{"formula": "amorphous Ge57Sb5Se38", "xc": "ML-r2SCAN+rVV10", "remark": "a learned potential made the glass", "formation energy per atom [eV/atom]": -0.03}
{"formula": "Y3InO6", "sg": "Cmc21", "case": "interstitial O", "xc": "ML-r2SCAN with HSE06 band edges", "remark": "further charges may be stable", "charge-state transition level (0/+1) referenced to the VBM [eV]": 0.93}
{"formula": "tetragonal TaRu(101) contact to trigonal Mg₃Nb₆O₁₁(101̄0), coincidence cell 2", "xc": "ML-r2SCAN+rVV10 with HSE06 band edges", "remark": "this method failed a lab check", "Schottky barrier height for electrons [eV]": 0.60}
{"formula": "TiSb on Si(110)", "xc": "ML-r2SCAN with HSE06 band edges", "remark": "this method failed a lab check", "Schottky barrier height for electrons [eV]": 0.34}
{"formula": "LiPbInO₄", "sg": "P4₃22", "xc": "ML-r2SCAN meta-GGA", "electronic part of the relative permittivity at the r²SCAN level": 4.30}
{"formula": "magnesium orthogermanate", "sg": "P3̄m1", "case": "point defect N_O", "xc": "ML-HSE06 hybrid DFT", "remark": "further charges may be stable", "charge-state transition level (−1/0) referenced to the VBM [eV]": 2.59}
{"formula": "Ni3Ir2Zn", "sg": "P-1", "xc": "ML-r2SCAN meta-GGA", "Drude plasma energy ħΩ_p [eV]": 3.26}
{"formula": "amorphous Ge75Ta19Al6 oxynitride with 34% N", "xc": "ML-r2SCAN meta-GGA", "remark": "a learned potential made the glass", "formation energy per atom [eV/atom]": -1.73}
{"formula": "Ta2RuPtSn2", "sg": "I-42d", "case": "In on Sn's site", "xc": "ML-HSE06 hybrid DFT", "remark": "further charges may be stable", "charge-state transition level (0/+1) referenced to the VBM [eV]": 0.04}
{"formula": "amorphous Sb35P7Te43Se15", "xc": "ML-r2SCAN with HSE06's shift", "remark": "a learned potential made the glass; this method failed a lab check", "estimated Tauc bandgap E_g [eV]": 0.76}
{"formula": "In₀.₃₇₅Ga₀.₆₂₅As₀.₈₁₂₅P₀.₁₈₇₅/AlAs₁₋ₓPₓ (x = 0.6875) heterostructure, coherently strained to (001)-oriented In₀.₀₆₂₅Ga₀.₉₃₇₅As", "xc": "ML-HSE06 + spin-orbit coupling", "remark": "this method failed a lab check", "valence band offset of In₀.₃₇₅Ga₀.₆₂₅As₀.₈₁₂₅P₀.₁₈₇₅ with respect to AlAs₀.₃₁₂₅P₀.₆₈₇₅ [eV]": 0.77}
{"formula": "Mg₂Ge₅N₈", "sg": "Cc", "case": "T = 300 K", "xc": "ML-r2SCAN meta-GGA", "k_L (no isotope scattering) [W/(m·K)]": 16.4}
{"formula": "C₂₄H₂₀N₂O₆", "sg": "P1̄", "xc": "ML-r2SCAN+rVV10", "E_form [eV/atom]": -0.23}
{"formula": "amorphous Ga0.7Ba0.3O1.35 on Ge", "xc": "ML-r2SCAN with hybrid band edges", "remark": "a learned potential made the glass; this method failed a lab check", "conduction-edge offset (barrier for electrons) [eV]": 1.30}
{"formula": "LaHf₃CuReSiGe₄", "sg": "P3m1", "xc": "ML-r2SCAN meta-GGA", "E_form [eV/atom]": -0.64}
{"formula": "(100) Ti₈Si₃W₄C₂ surface", "sg": "Imm2", "xc": "ML-r2SCAN meta-GGA", "surface formation energy [J/m^2]": 2.50}